Machine-learning estimates, not calculations

Ru on the N site paired with a N vacancy in TiN (rock-salt) was studied in ML-r2SCAN, where its migration barrier equals 4.37 eV. A nearest-neighbor pair of a Se_S substitution and As substituting for W in 2H-WS2 [P63/mmc] was studied in surrogate HSE06 (remark: shallow levels aren't counted), where its transition level above valence band (0/-1) equals 0.16 eV. Within estimated HSE06, O on C's site next to Te on C's site in diamond (remark: shallow levels aren't counted) is found to have an energy of the 0/-1 transition below the conduction band bottom of 1.28 eV. The nearest-neighbour pair of the Mg-on-B substitution and a single Ag atom replacing B in bulk hexagonal BN was studied in surrogate HSE06 (remark: shallow levels aren't counted), where its 0/-1 level relative to the VBM equals 2.01 eV. Within ML-predicted HSE06, Te in place of one O atom next to a Cu interstitial in beta-Ga2O3 [C2/m] (remark: shallow levels aren't counted) is found to have a position of the +2/+1 level above the VBM of 1.92 eV. Ta occupying one Ga site adjacent to Ta substituting for Ga in wurtzite GaN [P63mc] was studied in surrogate HSE06, where its complex binding energy for total charge +1 equals 0.88 eV. An interstitial Cu atom next to an interstitial vanadium atom in ZB indium phosphide was studied in surrogate HSE06, where its association energy ((Cu(i)–vanadium(i))^{+2} from Cu(i)^{+1} + vanadium(i)^{+1}, positive = bound) equals 0.03 eV. W(i) [0] in garnet Y3Al5O12 was studied in surrogate r2SCAN, where its diffusion barrier equals 1.2 eV. The Fe interstitial, q = +2 in SnO [P4/nmm] (tetragonal) was studied in ML-HSE06, where its migration barrier equals 0.66 eV. Within surrogate HSE06, the F_O-La_Hf pair in monoclinic HfO2 (remark: shallow levels aren't counted) is found to have a +2/+1 level, VBM-referenced of 0.2 eV. Ta migration by the interstitial mechanism in Si2N2O [Cmc21] (orthorhombic, charge +1) was studied in estimated HSE06, where its kinetic barrier to long-range diffusion equals 0.93 eV. Within estimated HSE06, a complex of one Ni atom in an interstitial position and Ge substituting for Sc at nearest-neighbour separation in bixbyite Sc2O3 (remark: shallow levels aren't counted) is found to have a transition level above valence band (+2/+1) of 2.96 eV. Substitutional Se on the Si sublattice diffusing with a Si vacancy [+2] in silicon was studied in ML-r2SCAN, where its long-range migration barrier equals 1.92 eV. One Li atom in place of a host Ga atom adjacent to a single Zr atom replacing Zn in InGaZnO4 [P2/m] (an ordered alloy) was studied in estimated HSE06, where its pair binding energy at total charge +1 equals 1 eV. Within estimated r2SCAN, the F_Te–V_Te complex in the +3 charge state in CdTe [F-43m] (zinc-blende) is found to have an energy barrier for diffusion (excluding formation) of 1.15 eV. The Sr_La-W_La complex in A-type La2O3 was studied in surrogate HSE06, where its binding energy of the complex formed via Sr_La(-1) + W_La(-2) → Sr_La–W_La(-3) equals -0.09 eV. Ta on interstitial sites [+5] in SiC (3C) was studied in surrogate HSE06, where its energy barrier for diffusion (excluding formation) equals 3.19 eV. An interstitial Cu atom paired with a vacant Ga site at nearest-neighbour distance in zinc-blende GaSb [F-43m] was studied in surrogate HSE06, where its association energy for v_Ga(-3) + Cu_i(+1) → v_Ga–Cu_i(-2) equals 1.15 eV. Within ML-predicted HSE06, tin replacing a tungsten atom beside chlorine substituting for selenium in 2H-WSe2 is found to have a pair binding energy for a Fermi level at the conduction band's bottom of 1.15 eV. Ti on Mg moving with a neighbouring V_Mg [-2] in MgO [Fm-3m] (rock-salt) was studied in ML-r2SCAN, where its hopping barrier for long-range diffusion equals 2.53 eV. Within estimated HSE06, Ga on the O site paired with Sc in place of one Y atom in bixbyite Y2O3 is found to have a neutral binding energy of 0.77 eV. A F atom occupying an O site paired with Si replacing an O atom in HfZrO4 [Pc] (an ordered alloy) was studied in estimated HSE06, where its energy lowering upon pairing, F_O(+1) + Si_O(+4) → F_O–Si_O(+5) equals -0.26 eV. Within ML-HSE06, the 1NN complex of Ag substituting for Si with Mg substituting for Si in α-quartz SiO2 is found to have a binding energy (attraction positive) for Ag_Si(-1) + Mg_Si(0) → Ag_Si–Mg_Si(-1) of 3.07 eV. A nearest-neighbor pair of Na replacing a Mo atom and F at a S site in 2H-MoS2 [P63/mmc] was studied in ML-predicted HSE06 (remark: shallow levels aren't counted), where its -1/-2 ionization level above the VBM equals 0.66 eV.